# Surrogate-model predictions for materials that may not exist (not first-principles results)

According to ML-r2SCAN+rVV10, monoclinic Rb2Ga2Sb3 (C2/m, no. 12) has an energy of formation of -0.4 eV per atom.
According to ML-r²SCAN, Y2Ni3Ge (P63/mmc) has an energy of formation of -0.5 eV per atom.
According to ML-GGA-PBEsol, La4Ir2I3Br (C2) has an energy of formation of -1.2 eV per atom.
At the ML-r2SCAN+rVV10 level, orthorhombic MgNi2Ge (Pnma, no. 62) shows an energy of formation of -0.3 eV per atom.
At the ML-r²SCAN level, monoclinic Ti3TlSn3SbO14 (Cc, no. 9) shows an energy of formation of -2.3 eV per atom.
According to ML-r²SCAN, tetragonal ErPt5Co6N6 (P-4m2, no. 115) has an energy of formation of -0.1 eV per atom.
At the ML-r²SCAN level, LaCaGa2Sn (Imm2) shows an energy of formation of -0.7 eV per atom.
At the ML-r²SCAN level, monoclinic Cu16Pd3RhAu4 (P21/m, no. 11) shows an energy of formation of -0.1 eV per atom.
At the ML-r²SCAN level, Cu6In3B2Bi2 (P-62m) shows an energy of formation of 0.1 eV per atom.
At the ML-r²SCAN level, SmMo15C8 (P1) shows an energy of formation of -0.1 eV per atom.
At the ML-r²SCAN level, orthorhombic Nb5Rh6Pd (Immm, no. 71) shows an energy of formation of -0.5 eV per atom.
According to ML-r²SCAN, YRh2Al9 (I41/amd) has an energy of formation of -0.6 eV per atom.